ML estimates (not first-principles results):

With ML-r2SCAN, we obtain for amorphous Zr71Al17Mo12 alloy (remark: a learned potential made the glass) a density of 6.36 g/cm³.
With ML-r²SCAN+rVV10, we obtain for amorphous 72.4HfO2·14.9Al2O3·12.6WO3 (remark: a learned potential made the glass) a density of 7.72 g/cm³.
Calculations on a-(Ga2O3)0.587(ZnO)0.347(In2O3)0.066 with ML-r²SCAN+rVV10 (remark: a learned potential made the glass) yield a density of 5.42 g/cm³.
Calculations on amorphous Hf33Ta26Zr25Al16 oxide with ML-r²SCAN+rVV10 (remark: a learned potential made the glass) yield a density of 7.29 g/cm³.
Calculations on a-(HfO2)0.79(TiO2)0.185(Ta2O5)0.026 with ML-r²SCAN+rVV10 (remark: a learned potential made the glass) yield a density of 8.52 g/cm³.
With ML-r²SCAN+rVV10, we obtain for a-Al0.41La0.34Ca0.25O0.791N0.389 (remark: a learned potential made the glass) a density of 4.42 g/cm³.
Calculations on a-(TiO2)0.93(Al2O3)0.07 with ML-r²SCAN+rVV10 (remark: a learned potential made the glass) yield a density of 3.84 g/cm³.
Calculations on a-Si0.61B0.26Zr0.13O0.974N0.597 with ML-r²SCAN+rVV10 (remark: a learned potential made the glass) yield a density of 2.86 g/cm³.
Calculations on a-(Ta2O5)0.82(Na2O)0.11(B2O3)0.07 with ML-r²SCAN+rVV10 (remark: a learned potential made the glass) yield a density of 6.97 g/cm³.
With ML-r²SCAN+rVV10, we obtain for a-Ge49As22Se29 (remark: a learned potential made the glass) a density of 4.90 g/cm³.
Calculations on amorphous 44.2Ga2O3·22.5Y2O3·33.3ZnO with ML-r²SCAN+rVV10 (remark: a learned potential made the glass) yield a density of 5.25 g/cm³.
Calculations on a-Hf0.55Al0.45O1.497N0.185 with ML-r²SCAN+rVV10 (remark: a learned potential made the glass) yield a density of 7.26 g/cm³.